Surrogate-model predictions

We ran ML-estimated HSE06 hybrid DFT on Na on Hf's site next to Zr on Hf's site in HfO2 [Pca21] (remark: shallow levels aren't counted) and found that its transition level above valence band (0/-1) is 0.96 eV. We ran surrogate HSE06 hybrid DFT on beryllium at an interstitial site paired with molybdenum incorporated on the gallium sublattice in GaN (remark: shallow levels aren't counted) and found that its transition level above valence band (+1/0) is 3.13 eV. We ran ML-predicted HSE06 hybrid DFT on interstitial carbon paired with tantalum incorporated on the carbon sublattice in 4H-SiC (remark: shallow levels aren't counted) and found that its transition level above valence band (+3/+2) is 0.54 eV. We ran estimated HSE06 hybrid DFT on scandium incorporated on the zirconium sublattice paired with sulfur incorporated on the oxygen sublattice in monoclinic ZrO<sub>2</sub> [P2<sub>1</sub>/c] (remark: shallow levels aren't counted) and found that its transition level above valence band (+5/+3) is 1.18 eV. When Ba migration by the vacancy mechanism in BN [F-43m] (zinc-blende, on B's site, paired with a vacancy of B, charge -4) is calculated with ML-predicted HSE06 hybrid DFT, the migration barrier is 3.87 eV. When Sn on Al's site next to interstitial Na in alpha-Al2O3 [R-3c] is calculated with estimated HSE06 hybrid DFT (remark: shallow levels aren't counted), the transition level above valence band (+2/0) is 5.22 eV. We ran estimated HSE06 hybrid DFT on tin incorporated on the indium sublattice paired with an indium-on-zinc antisite in monoclinic InGaZnO<sub>4</sub> [P2/m] (ordered arrangement of the alloy atoms) and found that its binding energy (positive if they attract) (between neutral defects) is -0.33 eV. We ran ML-predicted HSE06 hybrid DFT on potassium at an interstitial site paired with tungsten incorporated on the hafnium sublattice in monoclinic HfZrO<sub>4</sub> [Pc] (ordered arrangement of the alloy atoms) (remark: shallow levels aren't counted) and found that its transition level above valence band (+1/0) is 4.46 eV.